This document contains no calculations or measurements, only machine-learned estimates of what each named method would give. Some random noise has been added.

Q: What is the surrogate HSE06 binding energy (positive if they attract) (between neutral defects) for a pair made of rhenium on the silicon site and arsenic on the carbon site in 3C-carborundum (F-43m)? A: about 2.1 eV.
Modelling the complex formed when the H_i defect joins the Te3V complex in diamond cubic Si (Fd-3m) (remark: all defects neutral) with surrogate HSE06, one finds that the interstitial trapping energy is 2.3 eV.
At the surrogate HSE06 level, the total binding energy (fully separated minus clustered, neutral charge states throughout) for a vacant site bordered by three Sb and one Be in substitutional positions in diamond cubic Si (Fd-3m) is 6.30 eV.
Estimated interface segregation energy (referenced to the dopant inside the semiconductor, negative if the best interface site attracts it) for S substituting for Si at an interface site in the WGe₂ (MoSi2 type)/Si (001) stack (remark: an idealized interface) (surrogate r²SCAN): about -2.2 eV.
Within the surrogate HSE06 approximation, the binding energy (positive if they attract) (between neutral defects) for the Co–Si complex (Co_i–Si_Hf) in ordered Hf0.5Zr0.5O2 (Pc, ordered alloy) takes the value 2.6 eV.
For the pair binding energy (energy released on pairing) for neutral pair from neutral constituents for As on O's site next to Y on Be's site in wurtzite BeO (P63mc), the surrogate HSE06 value is about 3.8 eV.
As for interstitial F trapped by a vacant site bordered by one B in substitutional positions in Si, the capture energy (drop in energy on adding one neutral interstitial to the neutral cluster) with surrogate HSE06 comes out at about 3.08 eV.
The value we adopt for the surrogate HSE06 capture energy (drop in energy on adding one neutral interstitial to the neutral cluster) of a complex of one vacancy and one Bi on adjoining lattice sites in diamond cubic Si (Fd-3m) with one C atom in an interstitial position attached is about 4.9 eV.
Method: surrogate r²SCAN; property: interfacial segregation energy; structure: Bi occupying one Si site at the interface of VN on Si (001) (remark: an idealized interface); value: -1.5 eV.
Here the segregation energy per dopant atom for the Sn-on-Si substitution at the interface of SiGe (001) with an overlayer of TiSb (relaxed from COD 1531830) (remark: an idealized interface) is given by surrogate r²SCAN as about -0.68 eV.
Note on a vacant site bordered by one B in substitutional positions in diamond cubic silicon (Fd$\bar{3}$m, No. 227) with the Na interstitial attached: interstitial binding energy (relative to the existing neutral cluster and a distant neutral interstitial, positive if bound) with surrogate HSE06 is 3.1 eV.
Evaluating the binding energy (positive if they attract) (between neutral defects) for a pair made of interstitial scandium and interstitial titanium in cuprite (Cu₂O) with surrogate HSE06 gives 2.42 eV.
The surrogate r²SCAN number for the interfacial dopant segregation energy of the AuCu₃ (relaxed from COD 9013496)/Si (001) interface with Zn on the Si sublattice (remark: an idealized interface) is about -1.6 eV.
Turning to a cluster of one N and two Al substituted next to a vacancy in silicon-I, the surrogate HSE06 total binding energy (neutral cluster relative to all its separate neutral parts, positive if bound) amounts to 4.8 eV.
